Compound, Symmetry, System, Theory, Result
MgPd₂As, Cmcm, (001) facet, an ML model of the study of adsorption in HSE06+D4 (starting from r2SCAN's structures), ΔE_ads of O (HSE06-D4) 0.50 eV
Ti₇Ga₂Bi₂C₄, Imm2, (110) facet, an ML model of the study of adsorption in HSE06 (starting from r2SCAN's structures), HSE06 adsorption energy of H -0.80 eV
MgGeSi, F-43m, (111) surface, ML-RPBE, RPBE ΔE_ads(*S) -1.18 eV
C₃SiB₂, I-4m2, (001) facet, an ML model of the study of adsorption in HSE06 (starting from r2SCAN's structures), HSE06 adsorption energy of F -1.11 eV
Ni₂AlAu₃, I-42d, (112) facet, ML-RPBE, RPBE ΔE_ads(*C) 2.73 eV
NaIr2Si2, I4/mmm, (100) surface, ML-RPBE, RPBE ΔE_ads(*Cl) -1.51 eV
Ca₂HfN₂, P-3m1, (0001) facet, an ML model of the study of adsorption in HSE06 (starting from r2SCAN's structures), HSE06 adsorption energy of O -2.20 eV
Si₂BSb, I-42d, (110) facet, an ML model of the study of adsorption in HSE06 (starting from r2SCAN's structures), HSE06 adsorption energy of H -0.75 eV
Au₃AsN₄, P-1, (10-1) facet, an ML model of the study of adsorption in HSE06+D4 (starting from r2SCAN's structures), ΔE_ads(CO) at the HSE06-D4 level -0.73 eV
Sc₃InS, Pnma, (101) facet, ML-RPBE, RPBE ΔE_ads(*H) -1.06 eV
Rb₂LaBiTe₄, P2/m, (21-1) facet, ML-r2SCAN, fluorine adsorption energy calculated with the r²SCAN functional -0.27 eV
MgPt7Sc2, I4/mmm, (116) surface, ML-r2SCAN, fluorine adsorption energy calculated with the r²SCAN functional -1.40 eV
Zn₃O₂(CO₃), C2, (131) facet, an ML model of the study of adsorption in HSE06 (starting from r2SCAN's structures), ΔE_ads(CO) at the HSE06 level -0.47 eV
DyFeO₃ orthoferrite, -, (210) facet, an ML model of the study of adsorption in HSE06+D4 (starting from r2SCAN's structures), ΔE_ads(CH₃) at the HSE06-D4 level 0.36 eV
Ca₆Be₂ZnN₆, P31m, (10-10) facet, an ML model of the study of adsorption in HSE06 (starting from r2SCAN's structures), HSE06 adsorption energy of O -0.12 eV
Ga3Pt, Imm2, (100) surface, ML-r2SCAN, hydrogen adsorption energy calculated with the r²SCAN functional -0.01 eV